# Values estimated by a neural network for real and hypothetical materials

According to an ML model of the study of adsorption in HSE06 (starting from r²SCAN's structures), GaSr₆N(311̄) surface (space group No. 12) has an adsorption energy of F by HSE06 of -3.06 eV.
According to ML-r2SCAN, Pt₄Mg₄Ba₃ (space group No. 71) has a bulk modulus of 56 GPa.